A machine-learned model estimated all of the following values to approximate the stated functional; they are not calculations or measurements. Some random noise has been added.

Using ML-estimated r2SCAN meta-GGA, we find that the segregation energy (best interface site versus semiconductor bulk, negative values favour pile-up) for the Zn_Ge substitutional defect at the YSi/Ge(100) interface (remark: an idealized interface) is about -1.5 eV.
Result for a single S atom replacing Si at an interface site in the W/Si(111) stack (remark: an idealized interface), ML-estimated r2SCAN meta-GGA level, interfacial segregation energy (energy at the preferred interface site, taking the semiconductor interior as zero): -2.19 eV.
System: an interstitial H atom at the junction of CaSi and Si(110) (remark: an idealized interface); functional: ML-estimated r2SCAN meta-GGA; interfacial segregation energy (energy at the preferred interface site, taking the semiconductor interior as zero): -1.5 eV.
According to ML-estimated r2SCAN meta-GGA, the interfacial segregation energy (energy at the preferred interface site, taking the semiconductor interior as zero) for substitutional B at the junction of La4Rh3 (relaxed from COD 1541074) and Si(111) (remark: an idealized interface) equals -0.5 eV.
The ML-estimated r2SCAN meta-GGA number for the segregation energy (energy change on moving the dopant from inside the semiconductor to its most stable interface site) of substitutional B on the Ge site at the interface between Hf and Ge(100) (remark: an idealized interface) is -0.6 eV.
The ML-estimated r2SCAN meta-GGA number for the dopant segregation energy of the N_i defect at the buried interface of Nb3Rh-covered Si(100) (remark: an idealized interface) is about -2.0 eV.
If you need the segregation energy per dopant atom for the H_i defect at the SiGe(110) face beneath a layer of TiPt8 (relaxed from COD 1522696) (remark: an idealized interface), ML-estimated r2SCAN meta-GGA gives -1.0 eV.
[ML-estimated r2SCAN meta-GGA] The minimum segregation energy (interface minus semiconductor interior, at the most favourable site) for an interface between amorphous Mg0.8Al0.2O1.1 and Si(100) containing the N_i defect (remark: an idealized interface; a learned potential made the glass) is about -0.7 eV.
What does ML-estimated r2SCAN meta-GGA give for the segregation energy (final minus initial energy as the dopant leaves the semiconductor interior for the best interface site) of Se substituting for Ge at an interface site in the Ni3Ge/Ge(110) stack (remark: an idealized interface)? -2.2 eV.
